| Formula | Space group | Case | Functional | Remark | Result |
|---|---|---|---|---|---|
| monoclinic CuAl(11-2)/rhombohedral CaPdF6(01-12) interface | - | - | ML-r2SCAN+rVV10 | this method failed a lab check | work of separation 5.00 J/m² |
| bcc lithium(110)/rhombohedral yttrium oxyfluoride (01-12) interface | - | - | ML-r2SCAN+rVV10 with HSE06 band edges | this method failed a lab check | electron barrier 1.16 eV |
| amorphous Ni41Co21Nb18Zr20 | - | - | ML-DFT-r2SCAN | a learned potential made the glass; the modulus is about 15% above a fully relaxed glass's | Young's modulus 118 GPa |
| CaCuO(AsO4) | P212121 | - | ML-DFT-r2SCAN | - | shear modulus 34.7 GPa |
| orthorhombic niobium monoboride (001)/orthorhombic NdRhO3(001) interface | - | - | ML-r2SCAN+rVV10 with HSE06 band edges | this method failed a lab check; 4f levels left out | electron barrier 0.96 eV |
| AgNpBr5 | C2/c, No. 15 | - | ML-r2SCAN+rVV10 | - | predicted band gap 1.12 eV |
| Ge2TeO(11-1) surface | Pm, No. 6 | - | ML-r2SCAN+rVV10 | - | surface energy 0.30 J/m² |
| BiTiTaO6 | P-31c | - | ML-DFT-r2SCAN | - | static permittivity 93 |
| hexagonal aluminum nitride (10-10)/tetragonal strontium tungstate (001) interface | - | - | ML-r2SCAN+rVV10 | this method failed a lab check | work of separation 1.64 J/m² |
| Fe6Ni2Te3As5P3 | I4mm, No. 107 | - | ML-DFT-r2SCAN | - | plasma frequency 2.10 eV |
| SrMg11Al7Ga | Pm, No. 6 | - | ML-DFT-r2SCAN | - | bulk modulus 49.3 GPa |
| SrLaFeTiO6 | Pc | (11-1) surface | ML-DFT-r2SCAN | - | surface energy 1.21 J/m² |
| calcium magnesium nitride | P-3m1, No. 164 | chromium incorporated on the magnesium sublattice (CrMg) | ML-DFT-HSE06 | further charges may be stable | transition level above valence band (+1/0) 1.84 eV |
| AlAsO3 | P-42m | - | ML-DFT-r2SCAN | - | mean lattice thermal conductivity with one isotope of each element at 300 K by the Boltzmann equation in r2SCAN 14.5 W/(m K) |
| LaPd2VO6 | Pnma, No. 62 | - | ML-r2SCAN, quasi-harmonic to first order | - | mean linear thermal expansion at 300 K by r2SCAN 5.5 10⁻⁶/K |
| amorphous Ge30Se46Te24 | - | - | ML-DFT-r2SCAN | a learned potential made the glass | static dielectric constant 12.1 |
| RhSiSe | P2_1/c, No. 14 | - | ML-HSEsol | - | static permittivity 22.1 |
| Ca5SnSe6(0001) surface | P-3m1, No. 164 | - | ML-r2SCAN+rVV10 | - | ionization potential 5.22 eV |
| LaAcN2 | R-3m | - | ML-r2SCAN+rVV10 | - | energy of formation -1.48 eV per atom |
| yttrium(0001)/1L MoSSe (Se side down) | - | - | ML-r2SCAN+rVV10 | - | unrelaxed work of separation 1.71 J/m² |
| V2SiO4 | Pnma, No. 62 | - | ML-DFT-r2SCAN | - | bulk modulus 143 GPa |
| amorphous SiC1.439 (2.143 g/cc) | - | - | ML-r2SCAN+rVV10 | a learned potential made the glass | Young's modulus 163 GPa |
| ZrNi3/cadmium sulfide (0001) interface | - | - | ML-r2SCAN with HSE06 band edges | this method failed a lab check | electron barrier -0.23 eV |
| NaNi3O4 | R-3, No. 148 | - | ML-r2SCAN+U | - | bulk modulus 157 GPa |
| double-layer CoS | - | - | ML-r2SCAN+rVV10 | this method failed a lab check | work of separation 0.412 J/m² |
| sodium bromide(110) surface | I-42d, No. 122 | from the bulk band edges | ML-DFT-HSE06 | - | ionization potential 7.32 eV |
| Ga2NbSe3(001) surface | P4/mmm, No. 123 | - | ML-RPBE | - | adsorption energy of S by RPBE 0.20 eV |
| HfCo4Ge2S | P6_3/mmc, No. 194 | - | ML-DFT-r2SCAN | - | shear modulus 86 GPa |
| CoPb2 | P-3m1 | - | ML-r2SCAN+rVV10 | - | energy of formation 0.23 eV per atom |
| Cu3GeO2(AsO4)2 | P2_1/m, No. 11 | Cu and Ge on each other's sites, charge: 0 | ML-DFT-r2SCAN | - | energy to exchange two nearby atoms 2.29 eV |
| AlP6N11 | C2, No. 5 | - | ML-DFT-r2SCAN | - | mean linear thermal expansion at 300 K 2.0 ppm/K |
| Ir2CoSn | Imm2, No. 44 | Co and Ir on each other's sites, charge: 0 | ML-DFT-r2SCAN | - | energy to exchange two nearby atoms -0.03 eV |